Surrogate-model predictions for real and hypothetical materials (not simulated directly)

[an ML model of a dielectric-dependent hybrid + SOC] β-Al1.25Ga0.75O3/β-Al0.75Ga1.25O3 on β-Ga2O3(001) (remark: this method failed a lab check): electron barrier from the first layer into the second = -0.5 eV
[ML-r2SCAN+rVV10 with HSE06 band edges] Sn(100)/scheelite-structured HfGeO4(112) stack: electron barrier = 2.9 eV
[ML-r2SCAN+rVV10] glassy Si21.8Ba16.1Lu2.4O52.5N7.2 (remark: a learned potential made the glass): formation energy = -3.0 eV/atom
[ML-r²SCAN] hexagonal Hf6Ta2Al9Si6 (space group P6_3/mcm, #193), (10-10) slab: surface energy = 1.7 J/m2